Machine-learning estimates, not calculations

{"formula": "R-3m RbSmS2 (0001) on a P-3m1 SrMg2N2 (0001) substrate", "xc": "ML-predicted r2SCAN+rVV10", "work of separation per unit area [J m-2]": 0.21}
{"formula": "R-3m Bi2Te2Se (0001) on a R-3m Ca2PI (0001) substrate", "xc": "ML-predicted r2SCAN+rVV10", "work of separation per unit area [J m-2]": 0.16}
{"formula": "P-3m1 MgBe2N2(10-11) on Pmc21 InGaN2(100) [wurtzite (11-20)]", "xc": "ML-predicted r2SCAN+rVV10", "work of separation per unit area [J m-2]": 1.23}
{"formula": "Ag (111) on HfSi2 (111) (C49 structure)", "xc": "ML-predicted r2SCAN+rVV10", "remark": "this method has passed no lab check, and failed one on pairs that react", "interface separation energy [J m-2]": 2}
{"formula": "P-1 HfZrO4 (101) [baddeleyite (-101)] on a R-3c AlF3 (11-20) substrate", "xc": "ML-predicted r2SCAN+rVV10", "work of separation per unit area [J m-2]": 2.04}
{"formula": "Pm-3m BaMoO3 (110) on a Fd-3m Bi2Ir2O7 (110) substrate", "xc": "ML-predicted r2SCAN+rVV10", "work of separation per unit area [J m-2]": 1.82}
{"formula": "Pbcn Mo2C (111) on a P6/mmm TiB2 (10-12) substrate", "xc": "ML-predicted r2SCAN+rVV10", "work of separation per unit area [J m-2]": 4.93}
{"formula": "R-3m Bi (0001) on a Pnma PtSi (101) substrate", "xc": "ML-predicted r2SCAN+rVV10", "work of separation per unit area [J m-2]": 1.09}
{"formula": "Cmcm SnSe (010) on an Ibam Ba2ZnAs2 (010) substrate", "xc": "ML-predicted r2SCAN+rVV10", "work of separation per unit area [J m-2]": 0.65}
{"formula": "P4_2/mnm IrO2 (100) on a Fm-3m Co2MnGa (110) substrate", "xc": "ML-predicted r2SCAN+rVV10", "work of separation per unit area [J m-2]": 3.65}
{"formula": "Fm-3m Ni (110) on a Pm-3m YAg (111) substrate", "xc": "ML-predicted r2SCAN+rVV10", "work of separation per unit area [J m-2]": 3.24}
{"formula": "P4_2/mnm CoGa3 (100) on a F-43m CdS (110) substrate", "xc": "ML-predicted r2SCAN+rVV10", "remark": "this method failed a lab check: work of separation", "work of separation per unit area [J m-2]": 1.04}
{"formula": "P-3m1 Ge2As2Te5 (0001) on an I-42d SiO2 (001) substrate", "xc": "ML-predicted r2SCAN+rVV10", "work of separation per unit area [J m-2]": 0.43}
{"formula": "P4_2/mnm RuO2 (100) on a Fd-3m YIr2 (110) substrate", "xc": "ML-predicted r2SCAN+rVV10", "work of separation per unit area [J m-2]": 3.31}
{"formula": "Im-3m V(110) on I4/mmm KAgO(110)", "xc": "ML-predicted r2SCAN+rVV10", "remark": "this method failed a lab check: work of separation", "work of separation per unit area [J m-2]": 3.35}
{"formula": "Pnma SrNbO3 (010) on a Pnma ZrGe (110) substrate", "xc": "ML-predicted r2SCAN+rVV10", "work of separation per unit area [J m-2]": 1.82}